Estimated by a model fitted to DFT

Crystal	Theory	Remark	Result
tetragonal TiAlN2(110) [rock salt (100)] deposited on tetragonal MnPd(101)	estimated r²SCAN+rVV10	-	ideal work of separation (W_sep) 1.83 J/m2
rock-salt HoS(100) deposited on cubic CsF(100)	estimated r²SCAN+rVV10	this method failed a lab check: work of separation	ideal work of separation (W_sep) 0.55 J/m2
cubic CoSi2(110) deposited on orthorhombic Ir2Si(010)	estimated r²SCAN+rVV10	-	ideal work of separation (W_sep) 4.43 J/m2
β-Mo2N(100) deposited on antiperovskite Ti3AlN(100)	estimated r²SCAN+rVV10	-	ideal work of separation (W_sep) 4.73 J/m2
tetragonal Nb3Si(100) deposited on monoclinic BiVO4(010)	estimated r²SCAN+rVV10	this method failed a lab check: work of separation	ideal work of separation (W_sep) 2.65 J/m2
tetragonal LaCuOSe(102) deposited on cubic BaO(100)	estimated r²SCAN+rVV10	-	ideal work of separation (W_sep) 0.93 J/m2
P63/mmc MnSb(10-10) on Fm-3m Fe3Al(110)	estimated r²SCAN+rVV10	-	ideal work of separation (W_sep) 2.84 J/m2
cubic CoAl(110) deposited on rhombohedral AlF3(01-12)	estimated r²SCAN+rVV10	this method failed a lab check: work of separation	ideal work of separation (W_sep) 0.46 J/m2
Ti5Si3(10−10) (Mn5Si3 type)–Pb(001) interface	estimated r²SCAN+rVV10	this method has passed no lab check, and failed one on pairs that react	separation work 1.5 J/m2
L10 MnPt(101) deposited on tetragonal CoSn2(100)	estimated r²SCAN+rVV10	-	ideal work of separation (W_sep) 2.05 J/m2
hexagonal MoC(10-10) deposited on hexagonal VB2(10-11)	estimated r²SCAN+rVV10	-	ideal work of separation (W_sep) 4.07 J/m2
α-CdP2(100) deposited on cubic GaN(110)	estimated r²SCAN+rVV10	-	ideal work of separation (W_sep) 0.8 J/m2